Note: every value here is a machine-learned estimate of the named method's result; none was calculated or measured. Some random noise has been added.

With exchange and correlation described by ML-estimated HSE06, the binding energy (positive if they attract) (between neutral defects) for the complex formed by the Cr interstitial and substitutional Fe on the Cu site in cuprous oxide (Cu2O) (Pn-3m) is 2.7 eV.
The ML-estimated HSE06 pairing energy for neutral defects (isolated defects minus complex) for an Ag dopant on a Si site adjacent to an interstitial Ta atom (Ag(Si)–Taᵢ) in zircon (ZrSiO₄) is 9.9 eV.
Note on a sulfur–carbon defect pair (S_As–C_B) in cubic boron arsenide: binding energy Eb (positive means attraction) for neutral pair from neutral constituents with ML-estimated HSE06 is 0.5 eV.
Property: binding energy of the complex (neutral pair from neutral constituents, energy cost of separating the pair); system: Si on O's site next to interstitial Co in α-Al2O3 (R-3c); ML-estimated HSE06 value: 5.62 eV.
For the Sr_{In}-Pd_{i} complex in CuAu-I ordered In0.5Ga0.5As (ordered alloy phase), the complex binding energy for neutral defects (positive if bound) at the ML-estimated HSE06 level of theory is 1.1 eV.
For Nb on B's site next to interstitial Au in cubic BAs (F-43m), the association energy for neutral defects (isolated defects minus complex) at the ML-estimated HSE06 level of theory is about 3.74 eV.
Property: complex binding energy (isolated defects minus complex) for neutral pair from neutral constituents; system: the (Si_Hf + Al_i) complex in HfZrO4 (HZO) (Pc, alloy in an ordered configuration); ML-estimated HSE06 value: about 2.82 eV.
Turning to the first-neighbour pair formed by an adsorbed W atom and a single Se vacancy in 1L-MoSe2, the ML-estimated HSE06 pairing energy (isolated neutral defects minus neutral pair, positive if bound) amounts to 1.95 eV.
For a gallium-for-titanium substitution adjacent to the iron interstitial in anatase TiO2 (I41/amd, tetragonal), the ML-estimated HSE06 association energy for neutral defects (energy released on pairing) is about 3.72 eV.
In the ML-estimated HSE06 description of the titanium–magnesium complex (Tiᵢ–Mg_{Hf}) in HfO₂ (Pca2₁), the association energy for neutral defects (positive if bound) is about 6.7 eV.
What does ML-estimated HSE06 give for the binding energy (positive if they attract) (between neutral defects) of the Ge-Co pair (GeIn–CoIn) in zinc-blende InP (No. 216)? 0.1 eV.
Question: For the vacancy–sodium complex (V_O–Na_i) in bixbyite In2O3, what is the E_bind for neutral defects (positive = bound) in ML-estimated HSE06? Answer: -0.3 eV.
Within ML-estimated HSE06, the pairing energy (neutral defects, positive = bound) for an Y–Al defect pair (Y$_{\mathrm{Ga}}$–Al$_{\mathrm{Ga}}$) in zinc-blende gallium monoarsenide comes to 0.71 eV.
Next is the (Br_N + Sb_N) complex in h-BN, where ML-estimated HSE06 puts the E_bind (neutral defects, positive if bound) at 0.7 eV.
The value we adopt for the ML-estimated HSE06 binding energy E_b for neutral defects (positive if bound) of the vacancy-molybdenum pair (Va_O–Mo_Ga) in monoclinic Ga2O3 is -0.7 eV.
With the ML-estimated HSE06 functional, the E$_{b}$ (positive = bound) for neutral defects for a Mn interstitial defect neighboring a Cr interstitial defect (Mn$_\text{i}$–Cr$_\text{i}$) in 2H-molybdenum(IV) sulfide (#194) works out to about 1.8 eV.
As for a complex of the Mo interstitial and a C dopant on an O site in sinoite (Si₂N₂O), the binding energy for neutral pair from neutral constituents (energy cost of separating the pair) with ML-estimated HSE06 comes out at 6.01 eV.
